# Properties predicted by machine learning for known or invented materials

ML-r2SCAN+rVV10 gives Li4CeS4 (C2/m) an estimated energy gap of 1.28 eV. ML-r2SCAN+rVV10 predicts that ordered Rb1.5K0.5HfTe3 (C2/m) has an estimated energy gap of 1.33 eV.